crystal  symmetry  theory  n(589 nm)
Ba3Sr3As2N2  P21/c  ML-r2SCAN+rVV10 shifted to the HSE06 gap  3.36
Fr$_3$(HF$_2$)F$_2$  Pmmn, No. 59  ML-r2SCAN+rVV10 shifted to the HSE06 gap  1.54
RhC$_3$O$_4$N  P2$_1$, No. 4  ML-r2SCAN shifted to the HSE06 gap  2.08
FeAl$_2$O$_4$  I4$_1$/amd, No. 141  ML-r2SCAN+U shifted to the HSE06 gap  1.82
NaPbCeBr6  P-31c  ML-r2SCAN+U shifted to the HSE06 gap  1.83
Ac$_2$ONBr  I-4m2, No. 119  ML-r2SCAN+rVV10 shifted to the HSE06 gap  2.28
Rb$_4$As$_4$C$_4$S$_3$O  P-1, No. 2  ML-r2SCAN+rVV10 shifted to the HSE06 gap  2.14
Ag$_2$WSe$_4$  I-42m, No. 121  ML-r2SCAN+rVV10 shifted to the HSE06 gap  3.48
ThV2O6(TeO3)  Pmc21  ML-r2SCAN shifted to the HSE06 gap  2.23
InSe$_2$  P2$_1$/c, No. 14  an ML model of an independent-particle absorption spectrum (r2SCAN, shifted to HSE06's gap)  3.46
C$_{10}$H$_{26}$O$_6$P$_2$Sn  P-1, No. 2  ML-r2SCAN+rVV10 shifted to the HSE06 gap  1.61
Ho$_2$Mg$_2$Zr$_2$Cu$_2$S$_9$  P-1, No. 2  ML-r2SCAN shifted to the HSE06 gap  2.76
Mn$_5$SnO$_8$  P1, No. 1  ML-r2SCAN+U shifted to the HSE06 gap  2.22
TlCrOCl4  C2/m  ML-r2SCAN+U+rVV10 shifted to the HSE06 gap  2.19
BaCd2ZnO4  Cmcm  ML-r2SCAN shifted to the HSE06 gap  2.15
LiNa$_2$P  Pmmn, No. 59  ML-r2SCAN+rVV10 shifted to the HSE06 gap  2.96
SrI$_2$  Amm2, No. 38  ML-r2SCAN+rVV10 shifted to the HSE06 gap  1.99
CsS$_2$  I-42d, No. 122  ML-r2SCAN+rVV10 shifted to the HSE06 gap  2.01
Ba6Bi2Ga12O27  R3  ML-r2SCAN shifted to the HSE06 gap with spin–orbit coupling  1.90
Cu$_2$ZnIn$_2$Se$_5$  Cm, No. 8  an ML model of an independent-particle absorption spectrum (r2SCAN+rVV10, shifted to HSE06's gap)  3.03
La(H$_2$PO$_2$)$_3$  P-1, No. 2  ML-r2SCAN shifted to the HSE06 gap  1.65
Cs$_2$TcBr$_2$Cl$_4$  P-1, No. 2  ML-r2SCAN+rVV10 shifted to the HSE06 gap  2.01
Cd3Bi2(PO4)4  C2/c  ML-r2SCAN shifted to the HSE06 gap with spin–orbit coupling  1.91
Mo$_2$LiSe$_2$Cl$_{11}$  C2/c, No. 15  ML-r2SCAN+rVV10 shifted to the HSE06 gap  2.36
AgTcCl$_5$  Fm-3m, No. 225  ML-r2SCAN+rVV10 shifted to the HSE06 gap  2.43
Fr2KVCl6  C2/m  ML-r2SCAN+U+rVV10 shifted to the HSE06 gap  1.73
K3AgS2O8  P-3m1  ML-r2SCAN shifted to the HSE06 gap  1.61
PrNd3Te2O12  I41/acd  ML-r2SCAN shifted to the HSE06 gap  1.97
KRaAs  P6$_3$/mmc, No. 194  ML-r2SCAN+rVV10 shifted to the HSE06 gap  3.35
Tl2HgGeS4  I-42m  ML-r2SCAN+rVV10 shifted to the HSE06 gap  3.09
TlOF  Pmmn, No. 59  ML-r2SCAN+rVV10 shifted to the HSE06 gap  2.28
Na3YSc2Se6  C2/m  ML-r2SCAN shifted to the HSE06 gap  2.62